In place of calculations or measurements, all entries below give a machine-learned model's estimate of what the named method would yield. Some random noise has been added.

The estimated DFT-HSE06 prediction for the interstitial trapping energy (energy before capture minus energy after, neutral charge states throughout) of niobium at an interstitial site added to the InV complex in Si-I is 2.5 eV.
Applied to Si on O's site next to interstitial Au in theta-Al2O3 (C2/m), estimated DFT-HSE06 gives the E$_{b}$ for neutral pair from neutral constituents (positive = bound) as 0.5 eV.
Next is a single cobalt interstitial at an interface site in the rhodium silicide/SiGe (001) stack (remark: an idealized interface), where estimated DFT-r2SCAN puts the best-site segregation energy (interface minus semiconductor interior) at about -1.5 eV.
For an interface holding nitrogen at a coverage of 0.55 ML between rhodium (111) and lanthanum aluminate (10$\bar{1}$4) (remark: not checked against measurements), the estimated DFT-r2SCAN relaxed work of adhesion is 0.53 J m-2.
Question: For an extra sulfur atom between lattice sites sitting between the calcium (fcc) film and the silicon (110) surface (remark: an idealized interface), what is the segregation energy (energy change on moving the dopant from inside the semiconductor to its most stable interface site) in estimated DFT-r2SCAN? Answer: -5.57 eV.
Estimated DFT-HSE06 binding energy of the complex (neutral pair from neutral constituents, energy cost of separating the pair) for the Br–Ti complex (Br_Ge–Ti_Ge) in α-germanium: about 1.6 eV.
With exchange and correlation described by estimated DFT-HSE06, the pair binding energy (isolated defects minus complex) for neutral pair from neutral constituents for a nearest-neighbor Br_Se–H_i pair in zinc blende ZnSe (F-43m) is 0.84 eV.
The complex binding energy for neutral pair from neutral constituents (positive means attraction) that estimated DFT-HSE06 assigns to interstitial Cr next to interstitial Nb in diamond-cubic Ge (Fd-3m) is 2.0 eV.
At the estimated DFT-HSE06 level, the binding energy (positive if they attract) (between neutral defects) for silver in an interstitial position paired with zinc on the germanium site in zinc-blende Si₀.₅Ge₀.₅ (F4̄3m, ordered mixed crystal) is 1.64 eV.
Turning to a layer of gallium (010) on a substrate of rutile-type titanium dioxide (110) with 1 ML of carbon sandwiched between them (remark: not checked against measurements), the estimated DFT-r2SCAN relaxed adhesion energy (work per area to split the interface, minimized over which surface keeps the impurity) amounts to about 0.7 J m-2.
The work of separation after relaxation that estimated DFT-r2SCAN assigns to an overlayer of nickel monoaluminide (110) on Al-terminated Ti$_2$AlC (0001) with chlorine at an areal density of 9.0 nm^-2 at the buried interface (remark: not checked against measurements) is about 0.01 J m-2.
What does estimated DFT-r2SCAN give for the work of separation (relaxed, with the impurity staying on whichever surface gives the lower energy) of the ruthenium (0001)/Si-terminated lanthanum oxyorthosilicate (010) interface with zirconium at 0.80 monolayer coverage (remark: not checked against measurements)? 1.60 J m-2.
Going by estimated DFT-HSE06, the cluster binding energy (isolated neutral vacancy and dopants minus the neutral cluster) for the SbN2V cluster in diamond cubic Si (Fd-3m) should be about 6.4 eV.
Note on the silver (111)/tungsten disilicide (001) boundary decorated with sulfur impurities at 2.4e14 cm⁻² (remark: not checked against measurements): impurity-modified work of separation with estimated DFT-r2SCAN is 0.93 J m-2.
The predicted cluster binding energy (isolated neutral vacancy and dopants minus the neutral cluster) for a dopant-vacancy complex of composition Ga3AsV in germanium (Ge), using estimated DFT-HSE06, is 3.19 eV.
